Y11Rh4Sb9 (Cmmm)
functional: ML-DFT-r2SCAN
predicted band gap: 0.00 eV

rhombohedral La23Se32 (No. 167)
functional: ML-DFT-r2SCAN
plasma frequency: 0.87 eV

trigonal Ba3CaGe2O8 (No. 164)
functional: ML-DFT-HSE06
electronic permittivity: 3.28

cubic Zn4TeSe3 (No. 215), zinc vacancy (v_Zn) diffusion, ion charge: 2, path: the easiest
functional: ML-r2SCAN+rVV10 on a learned potential's paths
migration barrier: 1.09 eV

monoclinic TlTiAsO4 (No. 4), (101) surface, from the bulk band edges
functional: ML-DFT-r2SCAN
ionization energy: 5.88 eV

monoclinic Cr3CoP4 (No. 6)
functional: ML-DFT-r2SCAN
predicted band gap: 0.00 eV

2L-NiS
functional: ML-r2SCAN+rVV10
remark: this method failed a lab check
work of separation: 0.454 J/m²

Cs6MgZn2Se2S4 (P21)
functional: ML-r2SCAN+rVV10
bulk modulus: 20.2 GPa

rhombohedral Ge3As2CO11 (No. 146)
functional: ML-DFT-r2SCAN
mean linear thermal expansion at 300 K: 6.3 ppm/K

hexagonal Hf (No. 194), isolated Ru solute atom
functional: ML-DFT-r2SCAN
heat of solution from its element: 0.50 eV

orthorhombic Al3InAs4Se12 (No. 62)
functional: ML-r2SCAN+rVV10
remark: without LO-TO splitting
highest zone-center phonon frequency: 406 cm-1

amorphous S6Se94
functional: ML-r2SCAN+rVV10
remark: a learned potential made the glass
formation energy: 0.10 eV/atom

NaBr (110)/LaTaO4 (001) interface
functional: ML-r2SCAN+rVV10 with HSE06 band edges
valence offset (film less substrate): 0.47 eV

tetragonal Rh4AuAl5 (No. 123)
functional: ML-DFT-r2SCAN
shear modulus: 89 GPa

orthorhombic NiCr5Au2 (No. 55)
functional: ML-DFT-r2SCAN
predicted band gap: 0.00 eV

tetragonal Ba4In2Te2Se5 (No. 127), potassium at the barium position (K_Ba)
functional: an ML model of the study of a defect (r2SCAN+rVV10, against HSE06's band edges, with one trapped carrier's self-interaction removed)
remark: further charges may be stable
defect's formation energy in mid-gap, under the growth that favours it: -0.18 eV

hexagonal Ti4ZnC2Bi (No. 187), (11-22) surface
functional: ML-DFT-r2SCAN
work function: 3.70 eV

Al (110)/GdScO3 (001)
functional: ML-r2SCAN+rVV10 with HSE06 band edges
remark: this method failed a lab check; 4f levels left out
electron barrier: 2.56 eV

cubic MgSe (No. 225), selenium vacancy (v_Se) diffusion, ion charge: -2, path: the easiest
functional: ML-HSE06 on a learned potential's paths
migration barrier: 1.50 eV

In0.1875Ga0.8125As0.3125Sb0.6875/Al0.375In0.625As on AlAs0.375Sb0.625(001)
functional: ML-HSE06 + SOC
remark: this method failed a lab check
hole barrier from the first layer into the second: 0.73 eV

orthorhombic CsNdMnS3 (No. 63), (041) surface
functional: ML-r2SCAN+rVV10
surface energy: 0.56 J/m2

cubic TiFeIrSn (No. 216), (100) surface
functional: ML-DFT-r2SCAN
work function: 4.04 eV

a-Pr0.6Lu0.4O1.5/Si
functional: ML-r2SCAN with hybrid band edges
remark: a learned potential made the glass; this method failed a lab check; 4f levels left out
electron barrier: 1.69 eV

amorphous 63SnO2-21GeO2-16SiO2 (mol%)
functional: ML-r2SCAN+rVV10
remark: a learned potential made the glass
Young's modulus: 96 GPa